We used a machine-learned model to estimate what the named method would give for every value below; these are not calculations or measurements. Some random noise has been added.

For the Au(001)/SnO2(100) (rutile structure) boundary decorated with 3.3e14 atoms/cm² of Al (remark: not checked against measurements), the work of separation after relaxation expected from ML-r2SCAN is 0.3 J/m².
With exchange and correlation described by ML-r2SCAN, the relaxed separation work for an interface holding 13.9 Cl atoms per square nanometre between Ni(001) and rock salt-type MgO(001) (remark: not checked against measurements) is 0.3 J/m2.
The ML-r2SCAN bulk-to-interface transfer energy (dopant energy at the best interface site minus that in the semiconductor) for the Fe_i defect at the boundary between SiGe(001) and a film of Ni3Ge (remark: an idealized interface) is -2.0 eV.
The predicted incremental interstitial binding energy for the complex formed when the Cr_i defect joins the vacancy-centred Al3V cluster in germanium (remark: all defects neutral), using ML-HSE06, is about 2.4 eV.
The ML-r2SCAN prediction for the relaxed separation energy per unit area of a film of Rh(111) on MgO(110) (rock salt structure) with 4.8e14 N atoms per square centimetre at the interface (remark: not checked against measurements) is 1.24 J/m².
The entry for interstitial Al at the junction of V (bcc) and Si(110) (remark: an idealized interface) records the ML-r2SCAN bulk-to-interface segregation energy as -2.9 eV.
The ML-r2SCAN functional places the segregation energy for the Sc interstitial at the Si(111) face beneath a layer of LaOs2 (remark: an idealized interface) at -2.8 eV.
Result for a single B interstitial in the first coordination shell of a single Mg atom replacing Ge in SiGe (F-43m), ML-HSE06 level, neutral-pair binding energy: 4.22 eV.
Note on Ga substituting for Si at an interface site in the TiIr/Si(110) stack (remark: an idealized interface): solute segregation energy (energy with the dopant at its preferred interface site less that with it in the semiconductor) with ML-r2SCAN is -0.9 eV.
Turning to a pair of adjacent defects in Ge (Fd-3m) comprising S on a host lattice site and the Ta_i defect, the ML-HSE06 neutral-pair binding energy (positive when the pair is more stable than its separate neutral parts) amounts to about 1.99 eV.
The entry for VGe2 (CrSi2 type) on Ge(110) with a substitutional B atom at the interface (remark: an idealized interface) records the ML-r2SCAN segregation energy per dopant atom as -0.4 eV.
Density functional theory with ML-r2SCAN+rVV10 puts the relaxed separation energy per unit area for Ag(001) on ZnO(10-10) (wurtzite structure) with a sheet density of 1.2e15 H atoms per cm² trapped beneath the film (remark: this method failed a lab check: a work of adhesion's change between two substrates) at 0.99 J/m².
For reference, the ML-HSE06 pair binding energy (neutral charge states, negative if unbound) for the Ni_Si substitutional defect directly beside a single B interstitial in Si is about 4.2 eV.
In this work, the segregation energy per dopant atom for substitutional Zn sitting between the CuGa2 film and the Si(111) surface (remark: an idealized interface) at the ML-r2SCAN level is -0.6 eV.
As for the F_i defect at the junction of Al and SiGe(110) (remark: an idealized interface), the solute segregation energy (energy with the dopant at its preferred interface site less that with it in the semiconductor) with ML-r2SCAN comes out at about -1.9 eV.
For reference, the ML-HSE06 binding energy (cost of moving the two defects far apart, all species neutral) for a pair of adjacent defects in Ge (Fd-3m) comprising the Ag-on-Ge substitution and a single F interstitial is about 0.6 eV.
For Co at an interstitial site at the interface that Ge(110) forms with HfGe (remark: an idealized interface), the interface segregation energy (lowest-energy interface site minus semiconductor bulk site) at the ML-r2SCAN level of theory is -2.1 eV.
